Surrogate-model predictions

## cubic Y2O3 in Ia-3, C on Y's site next to a vacancy of Y
ML-predicted HSE06 hybrid DFT results
E_bind (energy released on pairing) for C_Y′ + Va_Y′′′ -> (C_Y-Va_Y)′′′′: 0.12 eV

## CaF2 in Fm-3m, Nb–Ta defect pair (Nb_Ca–Ta_Ca)
estimated HSE06 hybrid DFT results
E_bind (energy released on pairing) for Nb_Ca^× + Ta_Ca′ -> (Nb_Ca-Ta_Ca)′: 1.26 eV

## monoclinic HfO2 in P21/c, B–Li defect pair (B_Hf–Li_i)
ML-HSE06 hybrid DFT results
E_bind (energy released on pairing) for B_Hf^× + Li_i^• -> (B_Hf-Li_i)^•: 1.29 eV

## diamond cubic Si, Bi–Li defect pair (Bi_Si–Li_Si)
ML-estimated HSE06 hybrid DFT results
E_bind (energy released on pairing) for neutral pair from neutral constituents: 1.92 eV